Estimates for ideal, clean interfaces

ML-r2SCAN+rVV10 run on BaCu2O2(001) [I4_1/amd]/AgLaOS(102) [P4/nmm] finished: work of separation = 1.34 J/m²